Estimated by a model fitted to DFT

We ran surrogate hybrid DFT (HSE06) on a Zr dopant on a Hf site paired with an Ag dopant on a Hf site in o-hafnium dioxide [Pca2₁] and found that its pairing energy (energy released on pairing) for Ag_Hf⁻ + Zr_Hf⁰ ⇌ (Ag_Hf–Zr_Hf)⁻ is 0.09 eV.